## CdMg$_{2}$S$_{3}$ in No. 12, Bi replacing S (Bi$_{S}$), growth conditions most conducive to defect formation
ML-r2SCAN+rVV10 with HSE06 band edges results
remark: further charges may be stable
defect formation energy at mid-gap: 2.46 eV

## monolayer BiOCl on Os(0001)
ML-r2SCAN+rVV10 with HSE06 band edges results
remark: this method failed a lab check
Schottky barrier to the conduction band: -0.11 eV

## C$_{17}$Si$_{16}$ in No. 157, neutral vacancy on the Si sublattice (V$_{Si}$), Si-rich regime
ML-r2SCAN results
formation energy E$_{f}$: 4.08 eV

## face-centered cubic Pd, dilute Sn impurity
ML-r2SCAN results
solution energy E$_{sol}$ (elemental solute reference): -2.04 eV

## AuOScSn$_{2}$ in No. 123
ML-r2SCAN results
enthalpy of formation: -1.13 eV atom⁻¹

## AlO$_{48}$W$_{12}$Y$_{11}$ in No. 8
ML-r2SCAN+U results
bulk modulus K: 166 GPa

## non-crystalline Zn$_{0.13}$Ge$_{0.51}$Te$_{0.26}$Se$_{0.1}$
ML-r2SCAN with HSE06's shift results
remark: a learned potential made the glass; this method failed a lab check
estimated Tauc band gap: 0.55 eV

## AlF$_{12}$FeRh$_{2}$ in No. 57
ML-r2SCAN+U and HSE06 results
static dielectric constant ε$_{0}$: 5.72

## CuAg2PS4 in P1, at 300 K
ML-r2SCAN results
lattice thermal conductivity without isotope scattering: 0.49 W/(m·K)

## Ga$_{2}$In in No. 65, (100) face
ML-r2SCAN results
workfunction: 4.13 eV

## AlK$_{5}$O$_{4}$ in No. 61, at T = 300 K
ML-r2SCAN results
lattice thermal conductivity without isotope scattering: 1.01 W/(m·K)

## Al$_{3}$Te$_{5}$ in No. 4, Al vacancy (V$_{Al}$) diffusion, ion charge: 1, path: the easiest
ML-r2SCAN on a learned potential's paths results
migration energy ΔE$_{m}$: 0.92 eV

## Cd$_{2}$Na$_{3}$O$_{6}$Sb in No. 12, temperature: 300
ML-r2SCAN results
direction-averaged phonon thermal conductivity of the isotopically pure crystal at room temperature from the Boltzmann transport equation with r2SCAN: 4.5 W/(m·K)

## LaNbO4 in P21/m, (100) surface
ML-r2SCAN+rVV10 results
E$_{vac}$ − E$_{VBM}$: 6.52 eV

## In0.4375Ga0.5625As/In0.3125Al0.6875As0.75Sb0.25 on GaAs(001)
ML-HSE06 + SOC results
remark: this method failed a lab check
conduction band offset (second layer relative to the first layer): 0.52 eV

## CrNb$_{36}$Sb$_{23}$ in No. 10
ML-PBEsol results
modulus of rigidity: 71 GPa